Estimated by a model fitted to DFT

With estimated HSE, we obtain for the Cu interstitial complexed with Ag on a lattice site (Cu_i–Ag_Si) in elemental silicon-I an E_bind (Fermi level in the middle of the gap, energy released on pairing) of 0.77 eV. With ML-r²SCAN, we obtain for the Li–vacancy pair moving on the Al sublattice in aluminium oxide in R-3c (corundum, 5- charge state) a migration barrier of 2.17 eV. With ML-estimated HSE, we obtain for a S-on-O substitution complexed with a Be-on-Hf substitution (SO–BeHf) in ferroelectric orthorhombic hafnium dioxide an E_bind (Fermi level at the conduction band minimum, energy released on pairing) of 1.08 eV. With surrogate HSE, we obtain for the Cu interstitial complexed with a Ti-on-Si substitution (Cu_i–Ti_Si) in 4H-carborundum an E_bind ((Ti_Si–Cu_i) (q = 0) formed from Ti_Si (q = 0) + Cu_i (q = 0), energy released on pairing) of 0.92 eV. With estimated HSE, we obtain for Ta on Hf's site next to interstitial Li in HfZrO4 in Pc (an ordered alloy) (remark: shallow levels aren't counted) a trap depth Ec − Et (+/2+) of 1.13 eV. With estimated HSE, we obtain for a Ta-on-Be substitution complexed with a Ga-on-O substitution (TaBe–GaO) in α-beryllium monoxide (remark: shallow levels aren't counted) a trap level Et − Ev (2−/−) of 7.19 eV. With ML-estimated HSE, we obtain for migration of the Ge interstitial in cadmium(II) telluride in F-43m (zinc-blende, 2+ charge state) a migration barrier of 0.77 eV. With estimated HSE, we obtain for the Be interstitial complexed with a Ga-on-Al substitution (Be_i–Ga_Al) in 2H-aluminium nitride (remark: shallow levels aren't counted) a trap level Et − Ev (0/2+) of 3.79 eV. Calculations on Ge on Mo's site next to interstitial N in 2H-MoS2 in P63/mmc with ML-predicted HSE (remark: shallow levels aren't counted) yield a trap level Et − Ev (−/0) of 0.38 eV. Calculations on migration of the Cr interstitial in trisilicon tetranitride in P6_3/m (β-phase, neutral charge state) with estimated r²SCAN yield a migration barrier of 0.43 eV. Calculations on the H interstitial complexed with a P-on-Y substitution (H_i–P_Y) in bixbyite yttrium(III) oxide with ML-predicted HSE (remark: shallow levels aren't counted) yield a trap level Et − Ev (3−/−) of 4.93 eV. Calculations on an O vacancy complexed with a Be-on-Sr substitution (VO–BeSr) in antiferrodistortive strontium titanium oxide with ML-HSE (remark: shallow levels aren't counted) yield a trap level Et − Ev (2+/3+) of 0.46 eV.